Every entry in this file is a machine-learned estimate of what the listed functional would return, not a calculated or measured result. Some random noise has been added.

If you need the neutral-pair binding energy (positive when the pair is more stable than its separate neutral parts) for WSe2 (P63/mmc) containing the S_Se substitutional defect and a vacant Se site as nearest neighbours, ML-estimated HSE06 gives 0.22 eV.
ML-estimated HSE06 | interstitial Ta and interstitial H side by side in zircon, ZrSiO4 (remark: all defects neutral) | defect-defect binding energy | about 1.09 eV
ML-estimated HSE06 | a pair of adjacent defects in θ-Al2O3 comprising an extra Cr atom between lattice sites and S on the O sublattice | neutral complex binding energy | about -0.2 eV
Next is the first-neighbour pair formed by Al occupying one In site and an extra Ag atom between lattice sites in InP, where ML-estimated HSE06 puts the binding energy (neutral pair relative to its separate neutral parts, positive if bound) at 0.16 eV.
Next is one H atom in place of a host S atom directly beside Mo at a site normally held by W in monolayer WS2, where ML-estimated HSE06 puts the pairing energy (isolated neutral defects minus neutral pair, positive if bound) at about 1.0 eV.
With exchange and correlation described by ML-estimated HSE06, the neutral complex binding energy for P at a site normally held by O adjacent to a single Cl atom replacing O in monoclinic ZrO2 is 2.9 eV.
Within ML-estimated HSE06, the pairwise binding energy for the first-neighbour pair formed by the F_i defect and the Ba-on-In substitution in InP (remark: all defects neutral) comes to 0.74 eV.
When a defect pair in rutile TiO2 with a single Co interstitial next to an interstitial N atom (remark: all defects neutral) is treated with ML-estimated HSE06, the pair binding energy is 3.9 eV.
Estimated neutral-pair binding energy for Hf at a site normally held by Si in the first coordination shell of the Au_Si substitutional defect in SiC (P63mc) (ML-estimated HSE06): 0.20 eV.
Estimated pairing energy (isolated neutral defects minus neutral pair, positive if bound) for orthorhombic Si2N2O containing the B_i defect and a single Mo interstitial as nearest neighbours (ML-estimated HSE06): 3.9 eV.
With exchange and correlation described by ML-estimated HSE06, the defect-pair binding energy (all species neutral, positive for attraction) for one Si atom in place of a host As atom directly beside the Si-on-B substitution in zinc-blende BAs is 1.91 eV.
What does ML-estimated HSE06 give for the binding energy (separated minus paired, all defects neutral) of a complex of the O monovacancy and Y substituting for Al at nearest-neighbour separation in Al2O3 (R-3c)? about 0.4 eV.
The ML-estimated HSE06 value of the binding energy (drop in energy from two distant neutral defects to one neutral pair) for the H interstitial next to the Si_O substitutional defect in TiO2 (I41/amd) is 0.44 eV.
